Values estimated by a neural network for materials that may not exist (not simulated directly):

monoclinic BaNS₄V₃ (space group Cm) by ML-DFT (r2SCAN) → bulk resistivity at room temperature 148 μΩ cm
non-crystalline TaTiZrOx (Ta:Ti:Zr = 48:35:17) by ML-DFT (r2SCAN) (remark: a learned potential made the glass) → static relative permittivity εr 22.7
Co (0001) on top of Hf-ended SrHfO₃ (101) by ML-r2SCAN+rVV10 with HSE06 band edges → n-SBH 2.73 eV
trigonal AlSbSe₃ (space group P3m1), (101̄0) face by ML-r2SCAN+rVV10 → specific surface energy 0.36 J/m²
Cr₃Si/GaSb (100) stack by ML-DFT (r2SCAN) → interfacial energy 2.03 J/m²
hexagonal Hf₆PdSn₂ (space group P6̄2m) by ML-DFT (r2SCAN) → shear modulus G 64 GPa
tetragonal Al₃Co₂O₁₂Si₂Y (space group I4₁/acd) by ML-r2SCAN+U+rVV10 and HSE06 → optical dielectric constant 3.36
orthorhombic CaGa₆Y (space group Pmm2), (001) face by ML-r2SCAN+rVV10 → specific surface energy 0.92 J/m²
alpha-CoSn₃, (100) face by ML-DFT (r2SCAN) → vacuum work function 4.31 eV
monoclinic Cu₄MgNi₃Pd₈ (space group P2₁) by ML-r2SCAN+U (remark: without LO-TO splitting) → highest Γ-point phonon frequency 266 cm⁻¹
orthorhombic InTe₆Y₃ (space group Cmc2₁) by ML-DFT (r2SCAN) → isotope-pure κph at room temperature, averaged over directions (BTE, r2SCAN) 1.33 W/m-K
trigonal Ba₃Ge₆O₉P₄ (space group P3), at T = 300 K by ML-DFT (r2SCAN) → isotopically pure lattice thermal conductivity 1.75 W/m-K